Machine-learning estimates for known or invented materials

Formula & Space group & Method & Result \\
\hline
Ca8LaYGa8 & R-3m & ML-r2SCAN & ρλ 21.1 ×10⁻¹⁶ Ω m² \\
Ra3Dy4O9 & R32 & ML-r²SCAN shifted to the HSE06 gap & c-axis refractive index at 589 nm 1.98 \\